formula; functional; remark; work of separation [J/m²]
C2/m TaSb2(10-1) on I4/mmm Ca4Bi2O(001); ML-r2SCAN+rVV10; this method failed a lab check; 0.59
LaOBr(001) deposited on CsSrCl₃(100) [Pm3̄m]; ML-r2SCAN+rVV10; this method failed a lab check; 0.27
LaBi(100) deposited on ScAl₃N₄(010) [wurtzite (11-20)]; ML-r2SCAN+rVV10; this method failed a lab check; 0.88
LaCd(100) deposited on Ru(101̄1); ML-r2SCAN+rVV10; this method failed a lab check; 3.68
WSe₂(0001) deposited on ZrCoBi(100); ML-r2SCAN+rVV10; this method failed a lab check; 0.84
Na(110) deposited on MgAs₄(100); ML-r2SCAN+rVV10; this method failed a lab check; 0.94
P42/mnm SnO2(101) on P-6m2 MoP(10-11); ML-r2SCAN+rVV10; this method failed a lab check; 2.54
Si₂N₂O(110) deposited on Cu₂ZnSnS₄(100); ML-r2SCAN+rVV10; this method failed a lab check; 0.97